{"compound": "monoclinic InGa3N4(010) [wurtzite (11-20)]/monoclinic YTaO4(001) interface", "method": "ML-r²SCAN+rVV10 with HSE06 band edges", "valence offset (film less substrate) [eV]": 1.73}
{"compound": "PaSiTe", "space_group": "I4/mmm", "method": "ML-r²SCAN+rVV10", "bulk modulus [GPa]": 89}
{"compound": "Sr2V2O7", "space_group": "Cmcm", "method": "ML-r²SCANh", "remark": "without LO-TO splitting", "highest zone-center phonon frequency [cm-1]": 962}
{"compound": "Th5OsTe4", "space_group": "P4/m", "system": "(121) facet", "method": "an ML model of the study of adsorption in HSE06 (starting from r²SCAN's structures)", "adsorption energy of H by HSE06 [eV]": -0.77}
{"compound": "RhTe2/ML GeSe junction", "method": "ML-r²SCAN+rVV10 with HSE06 band edges", "remark": "this method failed a lab check", "electron barrier [eV]": 1.54}
{"compound": "Sc2Si2O7", "space_group": "P4_12_12", "system": "temperature: 300", "method": "ML-DFT (r2SCAN)", "mean lattice thermal conductivity with one isotope of each element at 300 K by the Boltzmann equation in r2SCAN [W/(m K)]": 6.3}
{"compound": "Zr3Ru2CuIn3", "space_group": "P-62m", "system": "(10-11) facet", "method": "ML-DFT (r2SCAN)", "surface energy [J/m2]": 1.64}
{"compound": "orthorhombic Bi2S3(100)/tetragonal AlGaAs2(100) [zincblende (110)] interface", "method": "ML-r²SCAN+rVV10 with HSE06 band edges", "valence offset (film less substrate) [eV]": -1.44}